{"compound": "amorphous Si73La22Ta5 oxynitride with 31% N", "method": "ML-HSE06", "remark": "a learned potential made the glass", "predicted Eg including tail states [eV]": 4.22}
{"compound": "a-Ge₂₄S₁₅Se₆₁", "method": "ML-HSE06", "remark": "a learned potential made the glass", "predicted Eg (without band tails) [eV]": 2.51}
{"compound": "a-Ge₅Sb₃Te₉₂", "method": "ML-r2SCAN+D3", "remark": "a learned potential made the glass", "predicted Eg (without band tails) [eV]": 0.85}
{"compound": "a-As₂₁Ge₂₃Se₂₂Te₃₄", "method": "ML-HSE06", "remark": "a learned potential made the glass", "predicted Eg (without band tails) [eV]": 1.56}